Estimates from a network trained on simulations for real and hypothetical materials (not first-principles results)

According to ML-r2SCAN with HSE06 band edges, NbN on top of Si(111), with Se segregated at the interface (remark: this method failed a lab check) has an electron injection barrier of 0.42 eV.